germanium nitride (Ge3N4) (Pmn2_1, no. 31), (210) slab, from the bulk band edges / ML-HSE06 hybrid DFT / ionisation energy 6.97 eV